Machine-learning estimates, not calculations

Crystal  Theory  Remark  Result
film of La(111) on TaN-terminated tungsten carbide-type TaN(10−11)  ML-r2SCAN+rVV10  this method has passed no lab check, and failed one on pairs that react  ideal work of separation (W_sep) 3.2 J m-2
TiRu(111)/Zr2Se(010)  ML-r2SCAN+rVV10  -  separation work 3.88 J m-2
NbSb2(10-1)/ThN(100)  ML-r2SCAN+rVV10  -  separation work 1.72 J m-2
Pm-3m MgAu(110) on C2/c SrAl4O7(001)  ML-r2SCAN+rVV10  this method failed a lab check: work of separation  separation work 1.42 J m-2
Ir(110)/Li(100)  ML-r2SCAN+rVV10  -  separation work 3.76 J m-2
Ta2B(101)/RbCl(100)  ML-r2SCAN+rVV10  this method failed a lab check: work of separation  separation work 0.67 J m-2
NbIr(100)/MgPd(111)  ML-r2SCAN+rVV10  -  separation work 3.84 J m-2
P-3m1 Er2O2Se(0001) on Fm-3m CaO(100)  ML-r2SCAN+rVV10  -  separation work 1.01 J m-2